Machine-learning estimates for materials that may not exist:

ML-r2SCAN gives orthorhombic Mg6AgIn5 (Cmmm) an unscreened intraband plasma energy of 8.2 eV.